Compound	Method	Remark	Conduction band lineup (second layer measured from the first layer) [eV]
InxGa1−xAs (x = 0.5)/mercury selenide interface, strained to GaAs (001)	ML-HSE06+SOC	this method failed a lab check	-0.86
AlAs1−xPx (x = 0.9375)/Al0.6875Ga0.3125As0.125P0.875 interface, strained to In0.375Ga0.625P (110)	ML-HSE06+SOC	this method failed a lab check	0.20
ZnxCd1−xSe (x = 0.25)/In0.5Al0.5As0.5P0.5 interface, strained to GaAs (001)	ML-HSE06+SOC	this method failed a lab check	0.84
InxAl1−xSb (x = 0.8125)/In0.6875Al0.3125P0.1875Sb0.8125 interface, strained to InSb (001)	ML-HSE06+SOC	this method failed a lab check	-0.04
InAs0.9375P0.0625/In0.25Al0.75As on GaSb(001)	ML-HSE06+SOC	this method failed a lab check	0.90
AlAs0.375P0.625/In0.1875Ga0.8125As0.875P0.125 on In0.25Ga0.75As(001)	ML-HSE06+SOC	this method failed a lab check	-0.03
InxGa1−xAs (x = 0.5625)/In0.125Al0.875P0.9375Sb0.0625 interface, strained to In0.9125Al0.0875As (001)	ML-HSE06+SOC	this method failed a lab check	0.51
In0.5625Al0.3125Ga0.125As/InAs1−xPx (x = 0.1875) interface, strained to InP (001)	ML-HSE06+SOC	this method failed a lab check	-0.37
InAs1−xPx (x = 0.4375)/In0.6875Ga0.3125As0.6875P0.3125 interface, strained to InAs (001)	ML-HSE06+SOC	this method failed a lab check	-0.04
InxGa1−xAs (x = 0.75)/In0.1875Al0.8125As0.875Sb0.125 interface, strained to InP (001)	ML-HSE06+SOC	this method failed a lab check	0.96
GaAs1−xPx (x = 0.3125)/aluminum arsenide interface, strained to GaSb (001)	ML-HSE06+SOC	this method failed a lab check	0.45
In0.3125Al0.6875As0.125Sb0.875/GaAs0.5Sb0.5 on InP(001)	ML-HSE06+SOC	this method failed a lab check	-0.40